Machine-learning estimates, not calculations

{"compound": "Ba3MgNb2O9(10-12)/BeTe(110)", "method": "ML-r2SCAN+rVV10", "ideal work of separation [J/m2]": 1.1}
{"compound": "Fd-3m Si(100) on I-4 ZnAl2Se4(001)", "method": "ML-r2SCAN+rVV10", "ideal work of separation [J/m2]": 0.9}
{"compound": "Co2FeAl(100)/Ti(10-11)", "method": "ML-r2SCAN+rVV10", "ideal work of separation [J/m2]": 5.7}
{"compound": "Fm-3m Co(100) on P-6m2 WC(10-10)", "method": "ML-r2SCAN+rVV10", "ideal work of separation [J/m2]": 5}
{"compound": "AcH2(111)/TiGe2(010)", "method": "ML-r2SCAN+rVV10", "ideal work of separation [J/m2]": 1.6}
{"compound": "Zr2InN(0001)/RbHoO2(0001)", "method": "ML-r2SCAN+rVV10", "remark": "this method failed a lab check: work of separation", "ideal work of separation [J/m2]": 0.5}
{"compound": "W2B(101)/ZrGe2(010)", "method": "ML-r2SCAN+rVV10", "ideal work of separation [J/m2]": 4.3}
{"compound": "Li(100)/tetragonal BaTiO3(100)", "method": "ML-r2SCAN+rVV10", "remark": "this method failed a lab check: work of separation", "ideal work of separation [J/m2]": 1.7}